# Surrogate-model predictions (not calculations)

formula & space group & case & method & remark & result \\
\hline
NbRu2B & Cmcm, no. 63 & - & ML-r2SCAN & - & lowest plasmon 19.7 eV \\
V3TbC2P2 & P3m1, no. 156 & - & ML-r2SCAN & - & transverse sound speed 4.46 km/s \\
P63/mmc MoTe2(0001) on F-43m ZnTe(111)B, fit 2 & - & - & ML-r2SCAN+rVV10 & - & interface dipole -0.76 eV \\
Cs3IF2 & P-3m1, no. 164 & - & ML-r2SCAN+rVV10 & - & distance to the next valence band 0.003 eV \\
GaW2Ir4B10 & P4mm, no. 99 & - & ML-r2SCAN & - & volume 9.84 Å³/atom \\
Pt3TlO4 & Fm-3m, no. 225 & - & ML-r2SCAN shifted to the HSE06 gap + SOC & - & refractive index at long wavelengths 3.11 \\
K3OsTa2S9 & P-3m1 & - & ML-r2SCAN & - & largest atomic moment 1.05 μB \\
Al4Sb3As & I-42m & at 300 K & ML-r2SCAN+rVV10 & - & frequency below which heat is carried (90%) 95 cm-1 \\
HgErAsSe & Pmmn, no. 59 & - & ML-DD-r2SCANH with spin-orbit coupling & 4f levels left out & excess of the least direct gap over the band gap by DD-r2SCANH 0.069 eV \\
Fe4Ba4O11 & Cmmm, no. 65 & - & ML-r2SCAN+U & - & electron density of states mass 3.3 m_e \\
CaTiWP3O12 & Cc, no. 9 & - & ML-r2SCAN+U shifted to the HSE06 gap & - & birefringence at long wavelengths 0.046 \\
In2V4Al11SrSb & Pmm2, no. 25 & - & ML-r2SCAN & - & interband ε2 (1.5 eV) 27.4 \\
C12H10Cu3I3N6 & P-1, no. 2 & - & ML-r2SCAN+rVV10 & - & hole density of states mass 8.2 m_e \\
Cu4Ga2ZnMg4Ho & Cm, no. 8 & - & ML-r2SCAN & - & permittivity at 633 nm (ε1) -8.7 \\
Zn5Y6Ti & Cmmm, no. 65 & - & ML-r2SCAN & - & width of hyperbolic range 0.000 eV \\
CaNi3Si4O12 & P21 & - & ML-r2SCAN+U & - & largest atomic moment 1.76 μB \\